{"compound": "hexagonal CaY5", "space_group": "No. 189", "method": "ML-r2SCAN meta-GGA", "ħω of the lowest plasmon [eV]": 9.2}
{"compound": "orthorhombic Zn2PBrKr", "space_group": "No. 43", "method": "ML-r2SCAN + spin-orbit coupling", "SOC-corrected r2SCAN band gap [eV]": 2.26}
{"compound": "orthorhombic Nd2CaO4", "space_group": "No. 64", "method": "ML-r2SCAN+U and HSE06", "wavenumber of the highest-lying longitudinal polar phonon [cm^-1]": 617}
{"compound": "AgAl2", "space_group": "P3m1", "method": "ML-r2SCAN meta-GGA", "unscreened Drude plasma energy [eV]": 7.02}